Estimates for ideal, clean interfaces

{"compound": "hexagonal TaSi2 (10-10) on top of rhombohedral perovskite CsGeI3 (11-20)", "method": "ML-predicted r2SCAN+rVV10", "remark": "this method failed a lab check: work of separation", "work of separation [J/m²]": 1.1}
{"compound": "half-Heusler ThNiSn (110) on top of monoclinic ScTaO4 (010)", "method": "ML-predicted r2SCAN+rVV10", "work of separation [J/m²]": 1}
{"compound": "Fd-3m LaRh2(111) on Cmcm ScGe(010)", "method": "ML-predicted r2SCAN+rVV10", "work of separation [J/m²]": 2.1}
{"compound": "rhombohedral SnSb2Te4 (0001) on top of trigonal Sm2O2S (01-11)", "method": "ML-predicted r2SCAN+rVV10", "work of separation [J/m²]": 0.3}
{"compound": "cubic LaAlO3 (110) on top of cubic FeS2 (100)", "method": "ML-predicted r2SCAN+rVV10", "work of separation [J/m²]": 1}
{"compound": "Fm-3m ThP(100) on Fm-3m ZrN(100)", "method": "ML-predicted r2SCAN+rVV10", "work of separation [J/m²]": 1.3}
{"compound": "cubic Ca (100) on top of chalcopyrite AgAlTe2 (103)", "method": "ML-predicted r2SCAN+rVV10", "remark": "this method failed a lab check: work of separation", "work of separation [J/m²]": 1.7}
{"compound": "trigonal TiTe2 (0001) on top of rhombohedral RbDyO2 (10-11)", "method": "ML-predicted r2SCAN+rVV10", "remark": "this method failed a lab check: work of separation", "work of separation [J/m²]": 0.3}
{"compound": "hexagonal Co (0001) on top of rhombohedral KPrS2 (10-14)", "method": "ML-predicted r2SCAN+rVV10", "remark": "this method failed a lab check: work of separation", "work of separation [J/m²]": 1.2}
{"compound": "hexagonal Co (0001) on top of tetragonal CuGaS2 (110)", "method": "ML-predicted r2SCAN+rVV10", "remark": "this method failed a lab check: work of separation", "work of separation [J/m²]": 1.8}
{"compound": "cubic NbO (100) on top of hexagonal V2AlC (0001)", "method": "ML-predicted r2SCAN+rVV10", "work of separation [J/m²]": 4.4}
{"compound": "tetragonal Fe2B (001) on top of cubic Nb3Sn (100)", "method": "ML-predicted r2SCAN+rVV10", "work of separation [J/m²]": 4.5}
{"compound": "cubic Nb3Sn (110) on top of t-HfO2 (100)", "method": "ML-predicted r2SCAN+rVV10", "remark": "this method failed a lab check: work of separation", "work of separation [J/m²]": 2.4}
{"compound": "tetragonal YB4 (100) on top of cubic RuAl (110)", "method": "ML-predicted r2SCAN+rVV10", "work of separation [J/m²]": 3}
{"compound": "orthorhombic ZrPtGe (001) on top of tetragonal ZrAl3 (001)", "method": "ML-predicted r2SCAN+rVV10", "work of separation [J/m²]": 3.7}
{"compound": "P-3m1 Ti2O(10-10) on R-3c Ni3C(01-12)", "method": "ML-predicted r2SCAN+rVV10", "work of separation [J/m²]": 5}
{"compound": "trigonal Ag2F (01-11) on top of NaCl-type NaI (110)", "method": "ML-predicted r2SCAN+rVV10", "remark": "this method failed a lab check: work of separation", "work of separation [J/m²]": 0.9}
{"compound": "hexagonal ScB2 (10-11) on top of zircon GdVO4 (110)", "method": "ML-predicted r2SCAN+rVV10", "remark": "this method failed a lab check: work of separation", "work of separation [J/m²]": 1.7}
{"compound": "cubic ZrN (100) on top of cubic Ca (100)", "method": "ML-predicted r2SCAN+rVV10", "work of separation [J/m²]": 0.9}
{"compound": "β-DyH2 (110) on top of orthorhombic MoO3 (100)", "method": "ML-predicted r2SCAN+rVV10", "remark": "this method failed a lab check: work of separation", "work of separation [J/m²]": 2.6}
{"compound": "B2 YbIn (110) on top of cubic ScAuSn (110)", "method": "ML-predicted r2SCAN+rVV10", "remark": "this method failed a lab check: work of separation", "work of separation [J/m²]": 2.3}
{"compound": "cubic Pd3Sn (100) on top of cubic VH2 (110)", "method": "ML-predicted r2SCAN+rVV10", "work of separation [J/m²]": 3.3}
{"compound": "3C-Ag (111) on top of tetragonal WSi2 (001)", "method": "ML-predicted r2SCAN+rVV10", "work of separation [J/m²]": 2.2}
{"compound": "Cmcm HfSi2(010) on Pm-3n V3Si(100)", "method": "ML-predicted r2SCAN+rVV10", "work of separation [J/m²]": 3.8}